Estimates, from a fitted model

Columns: ML-estimated formation enthalpy [eV/atom]; ML-estimated room-temperature thermal conductivity [W/mK]; ML-estimated bulk modulus K [GPa]
TaNa$_4$Te$_5$ | -0.77, 0.80, 14.0
Li$_9$N$_{1.5}$S$_{2.5}$ | -1.04, 3.53, 47.1
CaTeO$_2$ | -2.13, 5.6, 64
ZnSb$_6$ | -0.05, 10.5, 41.2
Ge2Au | 0.01, 18.4, 94
HgCd$_6$N$_2$F$_8$ | -1.59, 1.59, 91
La2TlCl3O6 | -2.05, 1.58, 61
FeNb3Ni4SnTa | -0.29, 6.5, 197
ZrSbPt | -0.96, 5.0, 140
Fe4CO4 [Cmc21] | -1.30, 3.24, 140
MgPb [Pm-3m] | -0.18, 66, 37.7
BTe | -0.04, 37.9, 37.9
AuTl$_3$S$_2$ | -0.31, 0.59, 23.2
Fe$_{0.7125}$Mn$_{0.2375}$O | -1.62, 5.0, 150
Li$_3$IO$_5$ | -1.51, 2.80, 67
Mg$_3$S | -0.73, 37.9, 50
V6Ge5 | -0.37, 4.21, 145
BaLa2PdO5 | -2.95, 2.06, 121
Sn$_3$Li$_8$ | -0.37, 26.3, 28.9
PdBaCl$_6$ | -1.47, 1.06, 26.5
AgSb2 | 0.01, 16.6, 60
Ce$_{0.68}$Sm$_{0.32}$O$_{1.85}$ | -3.78, 5.3, 173
In$_4$Au | -0.13, 36.7, 53
Hf$_2$LiBaF$_{11}$ [#87] | -3.98, 1.37, 45.3